Surrogate-model predictions

ML-HSE06 predicts that a complex of a K interstitial and a Na atom at an interstitial site in 2H-AlN has a binding energy for E_F pinned at the valence band's top of -0.32 eV.
estimated HSE06 gives the F_P-K_i complex in zinc-blende GaP a binding energy (positive if they attract) (F_P(-2) + K_i(+1) → F_P–K_i(-1)) of 1.58 eV.
surrogate HSE06 predicts that F on O's site next to S on O's site in monoclinic ZrO2 in P21/c (remark: shallow levels aren't counted) has a 0/-1 level below the conduction band minimum of 0.09 eV.
ML-HSE06 predicts that a nearest-neighbor pair of a V_La vacancy and a Be_La substitution in A-La2O3 (remark: shallow levels aren't counted) has a ε(0/-1) referenced to the valence band edge of 1.26 eV.
estimated HSE06 gives the nearest-neighbour pair of the K_i defect and W substituting for Hf in monoclinic HfO2 (remark: shallow levels aren't counted) a transition level above valence band (+1/0) of 4.5 eV.
ML-HSE06 predicts that the Te_C-Cu_i pair in diamond (remark: shallow levels aren't counted) has a thermodynamic charge transition level (+3/+1) from the valence band of 1.05 eV.
ML-estimated HSE06 predicts that P on interstitial sites [+1] in Ga2O3 (β-phase) has a hopping barrier for long-range diffusion of 1.09 eV.
estimated HSE06 gives Al on B's site next to Fe on B's site in cubic BN (remark: shallow levels aren't counted) a transition level for 0/-1 relative to the VBM of 3.9 eV.
ML-estimated HSE06 predicts that the B_Si-Fe_Si complex in beta-Si3N4 has a binding energy (positive if they attract) (between neutral defects) of 0.59 eV.
ML-estimated HSE06 predicts that Ti occupying one W site and substitutional Zr on the W site on neighbouring sites in bulk 2H-WSe2 (remark: shallow levels aren't counted) has an energy of the -1/-2 transition above the valence band top of 0.52 eV.
ML-HSE06 gives C on the O site paired with an extra, interstitial Li atom in α-quartz SiO2 a binding energy (attraction positive) for C_O(+1) + Li_i(+1) → C_O–Li_i(+2) of -0.46 eV.
ML-HSE06 gives a nearest-neighbor pair of substitutional Sr on the Si sublattice and Ga substituting for Si in hafnon, HfSiO4 (remark: shallow levels aren't counted) a 0/-1 thermodynamic level (from VBM) of 1.28 eV.
ML-estimated HSE06 gives the Sr_Zn-V_In complex in InGaZnO4 in P2/m (an ordered alloy) a fixed-charge binding energy for Sr_Zn(0) + v_In(-3) → Sr_Zn–v_In(-3) of 0.41 eV.
surrogate HSE06 gives the Sr_In-Ti_In complex in bixbyite In2O3 (remark: shallow levels aren't counted) a transition level for +1/0 relative to the VBM of 0.39 eV.
ML-estimated HSE06 gives a complex of hafnium substituting for gallium and substitutional tungsten on the gallium sublattice in wurtzite GaN a binding energy for all-neutral constituents of 0.41 eV.
ML-predicted HSE06 predicts that S at an O site next to a Zn atom occupying an Al site in θ-Al2O3 (remark: shallow levels aren't counted) has a transition level above valence band (+3/+1) of 0.98 eV.